Estimates for ideal, clean interfaces

At the surrogate r2SCAN+rVV10 level, TiAl (101) deposited on Nb-terminated NbB$_{2}$ (0001) (remark: this method has passed no lab check, and failed one on pairs that react) shows a work of separation W$_{sep}$ of 4.5 J m⁻².

According to surrogate r2SCAN+rVV10, CuAl (001) (C2/m)/Cs$_{2}$O (10$\bar{1}$4) (R$\bar{3}$m) (remark: this method failed a lab check: work of separation) has a work of separation W$_{sep}$ of 0.9 J m⁻².

At the surrogate r2SCAN+rVV10 level, MgI$_{2}$ (0001) (P$\bar{3}$m1)/Ba$_{2}$ZnSb$_{2}$ (110) (Ibam) shows a work of separation W$_{sep}$ of 0.2 J m⁻².

At the surrogate r2SCAN+rVV10 level, F-43m AlSb(110) on P63/mmc Na3As(0001) shows a work of separation W$_{sep}$ of 0.4 J m⁻².

At the surrogate r2SCAN+rVV10 level, Ag (001) deposited on rock salt-structured TaN (001) (remark: this method has passed no lab check, and failed one on pairs that react) shows a work of separation W$_{sep}$ of 1.7 J m⁻².

At the surrogate r2SCAN+rVV10 level, TiGa$_{3}$ (001) (I4/mmm)/Ti$_{2}$AlN (0001) (P6$_{3}$/mmc) shows a work of separation W$_{sep}$ of 4.5 J m⁻².

At the surrogate r2SCAN+rVV10 level, I4/mcm Ta2B(101) on I4/mmm La2BiO2(101) shows a work of separation W$_{sep}$ of 2.6 J m⁻².

At the surrogate r2SCAN+rVV10 level, MgAu (111) (Pm$\bar{3}$m)/LaOCl (001) (P4/nmm) (remark: this method failed a lab check: work of separation) shows a work of separation W$_{sep}$ of 0.4 J m⁻².